# Approximate values from a learned model for materials that may not exist (not simulated directly)

At the ML-r2SCAN level, Ba3Pd8Au intermetallic [R3m] shows an interband ε2 (0.5 eV) of 35.9.

At the ML-r2SCAN level, Al3Fe18Ru4Sn3Ta2 [Pm-3] shows an interband ε2 (0.5 eV) of 69.

According to ML-r2SCAN, LaNiIn5 intermetallic [P4/mmm] has an interband ε2 (0.5 eV) of 55.

At the ML-r2SCAN level, calcium yttrium zinc germanide (Ca6Y3Zn4Ge2) [I4/mmm] shows an interband ε2 (0.5 eV) of 46.